Compound; Space group; Case; Method; Remark; (0/1+) thermodynamic transition level above the valence band edge [eV]
Nb2Ba4TeO12; R3m; N-on-O substitution; ML-DD-RSH-CAM; further charges may be stable; 2.06
Bi2(SO4)(TeO3)2; C2/c; Cl on O's site; ML-hybrid DFT (HSE06); further charges may be stable; 3.13
spinel zinc rhodate; -; H interstitial defect; ML-DD-RSH-CAM; further charges may be stable; 2.32
NaMgF3; Pm-3m; F vacancy; ML-hybrid DFT (HSE06); further charges may be stable; 7.21
Sc2Si2O7; P21/c; interstitial Si; ML-hybrid DFT (HSE06); further charges may be stable; 4.54
Bi2AsS2; C2/m; O-on-S substitution; ML-hybrid DFT (HSE06); further charges may be stable; 0.01
Zn4CdTe4S; Imm2; In-on-Cd substitution; ML-hybrid DFT (HSE06); further charges may be stable; 1.76
ZnMgGeS4; I-4; Al-on-Ge substitution; ML-hybrid DFT (HSE06); further charges may be stable; 0.36
ordered Hg0.25Cd0.75Te; I-42m; Y-on-Hg substitution; ML-r2SCAN+rVV10 with HSE06 band edges; further charges may be stable; 1.14
B3ScO6; P-1; interstitial B; ML-hybrid DFT (HSE06); further charges may be stable; 4.50
CsTl2TaO4; Imm2; Pb on Tl's site; ML-hybrid DFT (HSE06); further charges may be stable; 3.21
dizinc stannate (Zn2SnO4); Imma; Sb-on-Sn substitution; ML-r2SCAN with HSE06 band edges; further charges may be stable; 2.81
Pb3HfNa2Se3S3; C2/m; F-on-S substitution; ML-DD-RSH-CAM; further charges may be stable; 1.60
AgPdAsS3; P212121; Pd on Ag's site; ML-r2SCAN with HSE06 band edges; further charges may be stable; 0.56
Na2Se; Fm-3m; Ca on Na's site; ML-r2SCAN+rVV10 with HSE06 band edges; further charges may be stable; 2.95
Al2Mg2KSbTe4; C2; Sb-on-Al antisite; ML-hybrid DFT (HSE06); further charges may be stable; 0.86